Crystal; Space group; Case; Method; Remark; Result
amorphous SiO2/HfO2 with an oxide layer of 75% Nb and 25% Gd; -; -; ML-r²SCAN; "a learned potential made the glass; this method failed a lab check; the HfO2 is largely crystalline"; threshold shift -0.186 V
tetragonal SrS2 (100)/orthorhombic RuAs2 (010) stack; -; -; ML-r2SCAN+rVV10; this method failed a lab check; work of separation 0.95 J/m²
Sc4AsS3; Cmmm; (010) surface plane; ML-r2SCAN+rVV10; -; work function 2.94 eV
Nb4O9; Cmmm; -; ML-r²SCAN; -; bulk modulus 211 GPa
ordered Al0.5Ga0.5P; R3m; -; ML-HSE06+D3; -; electronic permittivity 8.0
NaEu(SO4)F; C2/c; (010) surface plane; ML-r2SCAN+U; -; ionization potential 2.95 eV
amorphous Si55Ti45 oxide; -; -; ML-r2SCAN+rVV10; a learned potential made the glass; Young's modulus 69 GPa
Te0.6Ge0.29Si0.06S0.05 glass; -; -; ML-r²SCAN; a learned potential made the glass; static dielectric constant 21.5